Surrogate-model predictions

| Crystal | System | Theory | Result |
|---|---|---|---|
| sinoite (Si2N2O) | P on Si's site next to W on Si's site | surrogate HSE06 | energy gain upon P_Si(+1) + W_Si(-1) → P_Si–W_Si(0) 1.3 eV |
| Si-I | Pt atom occupying a Si site paired with an extra, interstitial Ni atom | ML-predicted HSE06 | association energy for Pt_Si(0) + Ni_i(0) → Pt_Si–Ni_i(0) 0.53 eV |